Surrogate-model predictions

Task: estimate the ML-estimated HSE06 result for Ta replacing a Hf atom next to an extra, interstitial Fe atom in baddeleyite-type HfO2 (remark: shallow levels aren't counted).
Answer: 0/-1 charge-state transition energy above the VBM 5.04 eV

Q: What does estimated HSE06 give for the nearest-neighbour configuration of substitutional O on the C site and N on the Si sublattice in 4H-SiC (P63mc)?
A: The binding energy with the Fermi level at the conduction band's bottom is 2.67 eV.

Q: What does ML-HSE06 give for a complex of Zn on the Si site and Zn at a Si site in α-quartz SiO2?
A: The complex binding energy for total charge -2 is 0.5 eV.

Task: estimate the surrogate HSE06 result for interstitial Co next to interstitial H in α-Al2O3.
Answer: binding energy, neutral complex from neutral partners 3.15 eV

Q: What does ML-estimated HSE06 give for As on Zr's site next to F on O's site in monoclinic ZrO2 (P21/c) (remark: shallow levels aren't counted)?
A: The CBM-referenced depth of ε(0/-2) is 0.86 eV.